crystal & symmetry & system & theory & E_vac − E_VBM [eV] \\
\hline
Tl₂O₂(111̄) & No. 5 & - & ML-r2SCAN & 5.2 \\
InAl₂V₃O₁₂(100) & No. 82 & - & ML-r2SCAN & 8.2 \\
Al2Te5 & C2/m & (001) surface & ML-r2SCAN+rVV10 & 5.1 \\
InBiO₃(001) & No. 51 & - & ML-r2SCAN & 5.6 \\
SrBi₂O₄(001) & No. 12 & - & ML-r2SCAN+rVV10 & 5.2 \\
KY(SeO₃)₂(101) & No. 62 & - & ML-r2SCAN & 5.5 \\
SrI₂(0001) & No. 166 & - & ML-r2SCAN+rVV10 & 7.1 \\
Li₃CdO₃(101) & No. 136 & - & ML-r2SCAN+U & 4.6 \\